crystal  symmetry  case  theory  remark  result
Ag2SO3  P21/c  F on O's site  ML-HSE06 hybrid DFT  further charges may be stable  trap level Et − Ev (0/+) 1.80 eV
Na2Si12BN9  P21/c, #14  -  ML-r2SCAN meta-GGA  -  incompressibility 125 GPa
amorphous Sn52Cu42Hf6 oxide  -  -  ML-r²SCAN with HSE06's shift  a learned potential made the glass; this method failed a lab check  estimated Tauc bandgap Eg 2.59 eV
Cu2ZnGeSe4(101) with a MgGeN2(010) overlayer  -  -  ML-r²SCAN+rVV10  this method failed a lab check  interfacial work of separation 1.02 J/m^2
amorphous SnO2 on monolayer WSe2  -  -  ML-r²SCAN with hybrid band edges  a learned potential made the glass; this method failed a lab check  electron barrier height -1.85 eV
ordered Ca3BiAs0.5P0.5  P21/c, #14  tantalum-for-bismuth substitution (Ta_{Bi})  ML-r²SCAN+rVV10 with HSE06 band edges  further charges may be stable  trap level Et − Ev (-/0) 1.01 eV
Ag2As5Pd3Pt3Au2  R-3m, #166  -  ML-r2SCAN meta-GGA  -  shear modulus 28.1 GPa
a-AlAsTeSeS (atomic ratio Al:As:Te:Se:S = 14:26:4:50:6)  -  -  ML-HSE06 hybrid DFT  a learned potential made the glass  estimated band gap Eg excluding band-tail states 2.17 eV